Surrogate-model predictions

{"compound": "ScSi(111) [Cmcm]/MoSi2(101) [I4/mmm] stack", "method": "surrogate r2SCAN+rVV10", "W_sep [J/m^2]": 2.7}
{"compound": "Pnma Co2Si(101) on Cmcm BaZnOS(110)", "method": "surrogate r2SCAN+rVV10", "remark": "this method failed a lab check: work of separation", "W_sep [J/m^2]": 2}
{"compound": "Cu(100) [Fm-3m]/BaSe(100) [Fm-3m] stack", "method": "surrogate r2SCAN+rVV10", "remark": "this method failed a lab check: work of separation", "W_sep [J/m^2]": 0.9}
{"compound": "ZrO2(110) [P21/c]/CdO(100) [Fm-3m] stack", "method": "surrogate r2SCAN+rVV10", "W_sep [J/m^2]": 1.4}
{"compound": "Fm-3m Pd(110) on P42/mnm NiF2(100)", "method": "surrogate r2SCAN+rVV10", "remark": "this method failed a lab check: work of separation", "W_sep [J/m^2]": 0.8}
{"compound": "Li(110) [Im-3m]/Na2Te(111) [Fm-3m] stack", "method": "surrogate r2SCAN+rVV10", "remark": "this method failed a lab check: work of separation", "W_sep [J/m^2]": 0.4}
{"compound": "TiN(100) [Fm-3m]/Cu2SnTe3(010) [Imm2] stack", "method": "surrogate r2SCAN+rVV10", "W_sep [J/m^2]": 0.6}
{"compound": "I-42d SiO2(101) on R-3c InF3(0001)", "method": "surrogate r2SCAN+rVV10", "W_sep [J/m^2]": 1.9}